Estimates, from a fitted model

# ML-estimated optical refractive index; ML-estimated Debye temperature [K]
Zr₃Cd₃BAs₇: 3.79 256
CuSb₂PbF₁₄: 1.48 226
MgH₁₂Br₄N₂O₂: 1.65 263
CBrS: 2.08 160
CaHfSi₂O₇: 1.73 547
LiNiTaO₄ (Pnma, no. 62): 2.05 472
Na₂Sb₃O₂F₇: 1.60 238
KMgBP₂O₈: 1.54 517
Na₁₆Sb₂N₈O: 2.04 375
Rb₀.₉₅Cs₀.₀₅Br: 1.55 134
Na₂PtCl₆ (Fm3̄m, no. 225): 1.81 178
SrW₄O₉: 2.53 395
RbZnCl₃: 1.61 174
Cs₂CuBr₄(H₂O)₂: 1.72 149
Rb₂Zn₂Cr₃O₁₂: 1.88 279
TlAsPtO₅: 2.14 248
Cs3Fe2Sb2Br9Cl4: 1.94 131
Y3In5O12: 1.98 458
CsCAl: 2.70 267
strontium orthogermanate: 1.78 401
EuScCd₂SnO₇: 2.07 414
CsAlSe₂O₂₀H₂₄ (Pa3̄, no. 205): 1.48 311
Sr₄ZrSn₃O₁₂: 1.98 508
Li₂Ba₂(SeO₄)₃: 1.66 317